Estimates for ideal, clean interfaces

rhombohedral Sr2NI (0001)/rhombohedral Al6Ge5 (11-20) | estimated r2SCAN+rVV10 | work of separation: 0.54 J/m²
hexagonal PtSb (10-10)/tetragonal TiAl3 (001) | estimated r2SCAN+rVV10 | work of separation: 2.25 J/m²
Pnnm NiSb2(010) on Fm-3m Pt(100) | estimated r2SCAN+rVV10 | work of separation: 2.93 J/m²
hexagonal BaNiO3 (10-10)/SiC (110) [F-43m] | estimated r2SCAN+rVV10 | work of separation: 0.45 J/m²
tetragonal MnPt (110)/tetragonal BaTe3 (101) | estimated r2SCAN+rVV10 (remark: this method failed a lab check: work of separation) | work of separation: 1.73 J/m²
orthorhombic NiSi (001)/tetragonal ZrS (001) | estimated r2SCAN+rVV10 | work of separation: 1.19 J/m²
cubic Al (111)/trigonal BaMg2Sb2 (0001) | estimated r2SCAN+rVV10 (remark: this method failed a lab check: work of separation) | work of separation: 0.86 J/m²
W (110) [Im-3m]/rhombohedral ZnPtF6 (01-12) | estimated r2SCAN+rVV10 (remark: this method failed a lab check: work of separation) | work of separation: 1.68 J/m²
P-3m1 ZrTe2(0001) on P21/m Nb2Se3(10-1) | estimated r2SCAN+rVV10 | work of separation: 0.33 J/m²
Fd-3m Si(111) on F-43m BeTe(100) | estimated r2SCAN+rVV10 | work of separation: 1.29 J/m²
orthorhombic BaPd (111)/hexagonal InGaO3 (10-10) | estimated r2SCAN+rVV10 (remark: this method failed a lab check: work of separation) | work of separation: 1.63 J/m²
cubic HgPo (100)/cubic TiW (110) [bcc (110)] | estimated r2SCAN+rVV10 | work of separation: 2.61 J/m²
CuAu(101) on W2C(101) (ζ-Fe2N structure) | estimated r2SCAN+rVV10 (remark: this method has passed no lab check, and failed one on pairs that react) | work of separation: 3.16 J/m²
P6/mmm NbB2(10-11) on Ia-3 Ho2O3(110) | estimated r2SCAN+rVV10 (remark: this method failed a lab check: work of separation) | work of separation: 1.42 J/m²
Fm-3m Cu(100) on R-3m RbNdSe2(10-11) | estimated r2SCAN+rVV10 (remark: this method failed a lab check: work of separation) | work of separation: 0.8 J/m²
cubic Cr (111)/orthorhombic TaVO5 (101) | estimated r2SCAN+rVV10 (remark: this method failed a lab check: work of separation) | work of separation: 1.97 J/m²
Pt(111) on HfO2(001) (tetragonal zirconia structure) | estimated r2SCAN+rVV10 (remark: this method failed a lab check: a work of adhesion's change between two substrates) | work of separation: 1.27 J/m²
trigonal IrGe4 (10-11)/cubic CsCl (110) | estimated r2SCAN+rVV10 (remark: this method failed a lab check: work of separation) | work of separation: 0.37 J/m²
rhombohedral CaCO3 (10-14)/orthorhombic Sr2Ge (010) | estimated r2SCAN+rVV10 | work of separation: 0.89 J/m²
cubic Mo3Ge (111)/trigonal HfTe2 (0001) | estimated r2SCAN+rVV10 | work of separation: 1.53 J/m²
rhombohedral KNdS2 (10-14)/tetragonal Cu2ZnSiTe4 (110) | estimated r2SCAN+rVV10 | work of separation: 0.49 J/m²
SnO2 (110) (rutile type) with a CuAu (101) overlayer | estimated r2SCAN+rVV10 (remark: this method failed a lab check: a work of adhesion's change between two substrates) | work of separation: 1.42 J/m²
cubic BN (110)/tetragonal CsAuCl3 (001) | estimated r2SCAN+rVV10 | work of separation: 0.22 J/m²
orthorhombic BaPd (111)/tetragonal Nb3Si2 (111) | estimated r2SCAN+rVV10 | work of separation: 2.14 J/m²
Sr-terminated SrHfO3 (101) (orthorhombic perovskite type) with a Re (0001) overlayer | estimated r2SCAN+rVV10 (remark: this method failed a lab check: a work of adhesion's change between two substrates) | work of separation: 1 J/m²
cubic NiSi2 (110)/tetragonal CuBS2 (101) | estimated r2SCAN+rVV10 (remark: this method failed a lab check: work of separation) | work of separation: 1.29 J/m²
Pm-3n V3Sn(110) on Fm-3m Cu(100) | estimated r2SCAN+rVV10 | work of separation: 3.75 J/m²
I4/mcm Nb5Si3(110) on Fm-3m Ni(100) | estimated r2SCAN+rVV10 | work of separation: 4.64 J/m²
I41/a SrMoO4(001) on R-3m NaTmS2(10-14) | estimated r2SCAN+rVV10 | work of separation: 0.83 J/m²
P-43m Cu3TaS4(110) on Pnma PrScO3(100) | estimated r2SCAN+rVV10 | work of separation: 1.12 J/m²
hexagonal YCu5 (11-21)/hexagonal WC (10-10) | estimated r2SCAN+rVV10 | work of separation: 3.89 J/m²
TiSi2 (010) [Cmcm]/tetragonal Cu2HgGeS4 (001) | estimated r2SCAN+rVV10 (remark: this method failed a lab check: work of separation) | work of separation: 1.84 J/m²